# Predictions of a model fitted to DFT for known or invented materials (not simulated directly)

| Compound | Theory | Remark | Young modulus [GPa] |
|---|---|---|---|
| glassy Co$_{76}$P$_{13}$Ta$_{11}$ | ML-DFT-r2SCAN | a learned potential made the glass; the modulus is about 15% above a fully relaxed glass's | 169 |